Estimates, from a fitted model

For each compound: ML-estimated thermal conductivity [W/(cm K)]; ML-estimated volume modulus [GPa]; ML-estimated hardness H [HV]
Pb0.79Sn0.21S 0.0068, 43.8, 74
Li0.7Ag0.3AlSe2 0.0114, 45.3, 246
La0.6Pr0.4S 0.272, 84, 282
In2S2Te 0.0140, 22.1, 175
Co4RhSe3 0.0292, 107, 383
Y2Li3Te6Se3 0.053, 37.1, 189
Nd2TiZrO7 0.0154, 166, 1097
TmTiN 0.135, 140, 900
TmIrB 0.129, 180, 1061
Y1.7In0.3O3 0.052, 149, 862
KMgZn (space group P4/nmm, #129) 0.290, 15.5, 109
Na3InN2 0.0461, 55, 345
TlBiO2 (space group R-3m) 0.0177, 30.3, 149
sulfur tetrachloride 0.0133, 7.4, 49.9
Li2ScBiF8 0.0135, 67, 252
Gd4GaLuS9 0.0104, 76, 391